Estimates, from a fitted model

Columns: ML-estimated volume per atom V₀ [Å³]; ML-estimated formation enthalpy [eV atom⁻¹]; ML-estimated fusion temperature [K]; ML-estimated room-temperature thermal conductivity [W/(m K)]
BrFe2O4P 14.23 -1.90 1300 2.59
Na₁₄MnGe₁₆ 25.1 -0.18 740 1.23
RbLaAs4S12 25.7 -0.57 850 0.99
PrFe₀.₈₈Ru₀.₁₂AsO 17.20 -1.92 1800 3.08
As₃H₉C₄Cl₃O₅ 13.42 -0.54 410 2.13
TaSi₃RhO₁₀ 12.69 -2.71 1700 3.92
SrH₄C₅N₂O₅ 10.84 -0.91 660 2.10
B₁₁H₂EuCl₁₁ 18.90 -0.94 630 1.71